Formula & Space group & System & Functional & Median phonon MFP for thermal transport [nm] \\
\hline
orthorhombic Se1 Sn1 Te1 & No. 72 & calculated at 300 K & ML-r2SCAN meta-GGA & 10.2 \\
Ag2Y2Te3Se & C2 & at 300 K & ML-r2SCAN+rVV10 & 23.6 \\
monoclinic C16H14O6Zn & No. 4 & calculated at 300 K & ML-r2SCAN meta-GGA & 11.0 \\
trigonal yttrium oxysulphide (Y2O2S) & No. 164 & calculated at 300 K & ML-r2SCAN meta-GGA & 51 \\
monoclinic Br2 Cu3 O8 Pb1 V2 & No. 15 & calculated at 300 K & ML-r2SCAN meta-GGA & 4.4 \\
cubic F6 Fr2 Tc1 & No. 225 & calculated at 300 K & ML-r2SCAN+rVV10 & 10.2 \\
trigonal Al2 Mo1 O6 & No. 162 & calculated at 300 K & ML-r2SCAN meta-GGA & 38 \\
NdLuF6 & P321 & at 300 K & ML-r2SCAN meta-GGA & 13.2 \\
monoclinic Mn1 O6 Sr2 Zr1 & No. 14 & calculated at 300 K & ML-r2SCAN+U & 8.8 \\
tetragonal Ba2 P4 Si1 Ti1 & No. 82 & calculated at 300 K & ML-r2SCAN meta-GGA & 36 \\
rhombohedral La3 O12 Sc3 W1 & No. 148 & calculated at 300 K & ML-r2SCAN meta-GGA & 29.3 \\
triclinic Al1 Cr1 La3 Te7 & No. 1 & calculated at 300 K & ML-r2SCAN+rVV10 & 19.3 \\
tetragonal Cd2 In2 Se5 & No. 98 & calculated at 300 K & ML-r2SCAN meta-GGA & 43 \\
monoclinic Al2 Ca2 O7 S1 & No. 4 & calculated at 300 K & ML-r2SCAN meta-GGA & 11.9 \\
Tb2Zn9Se12 & P-3 & at 300 K & ML-r2SCAN meta-GGA & 47 \\
tetragonal Ag2 Cd1 Ge1 Te4 & No. 121 & calculated at 300 K & ML-r2SCAN+rVV10 & 13.3 \\
VB4O7 & Cmcm & at 300 K & ML-r2SCAN+U & 129 \\
hexagonal Ba3 La1 O6 Tl1 & No. 176 & calculated at 300 K & ML-r2SCAN meta-GGA & 23.6 \\
CaSrHfCeO6 & P1 & at 300 K & ML-r2SCAN meta-GGA & 22.9 \\
BaCr10S16 & P-1 & at 300 K & ML-r2SCAN meta-GGA & 20.8 \\
Ca3GaAs3 & Cmcm & at 300 K & ML-r2SCAN meta-GGA & 23.2 \\
Mg3Ni2PdF16 & P-31c & at 300 K & ML-r2SCAN+U & 24.7 \\
Sr4Ca10MgPb2Se17 & R32 & at 300 K & ML-r2SCAN+rVV10 & 16.7 \\
tetragonal Cu1 Ga1 O4 Sr2 & No. 123 & calculated at 300 K & ML-r2SCAN meta-GGA & 13.2 \\
monoclinic P8 Sr1 Y4 & No. 12 & calculated at 300 K & ML-r2SCAN meta-GGA & 48 \\
tetragonal K4 Te4 Ti1 & No. 121 & calculated at 300 K & ML-r2SCAN meta-GGA & 12.7 \\
SrCo2(GeO4)2 & R-3 & at 300 K & ML-r2SCAN+U & 12.5 \\
monoclinic Ag23 As7 B1 Ga1 S32 & No. 8 & calculated at 300 K & ML-r2SCAN meta-GGA & 7.4 \\
triclinic Fe1 Lu3 O9 Sb2 & No. 2 & calculated at 300 K & ML-r2SCAN+U & 43 \\
triclinic As2 Mn1 O8 Zn2 & No. 2 & calculated at 300 K & ML-r2SCAN+U & 17.2 \\
Ba4Mg3P9N15O7 & P-1 & at 300 K & ML-r2SCAN meta-GGA & 52 \\
monoclinic ordered As0.25P1.75Pb & No. 8 & calculated at 300 K & ML-r2SCAN+rVV10 & 21.0 \\